Task: estimate the ML-DFT-HSE06 result for orthorhombic AuBSe2 in Pna2_1, No. 33.
Answer: estimated band-gap energy 1.91 eV

Task: estimate the ML-DFT-HSE06 result for Rb16Si7CSe8S16 in Cm.
Answer: estimated band-gap energy 3.12 eV

Task: estimate the ML-DFT-HSE06 result for orthorhombic AlGe3Y3 in Imm2, No. 44.
Answer: estimated band-gap energy 0.00 eV

Q: What does ML-DFT-HSE06 give for Sr5SnFe4O10 in Fmmm?
A: The estimated band-gap energy is 1.35 eV.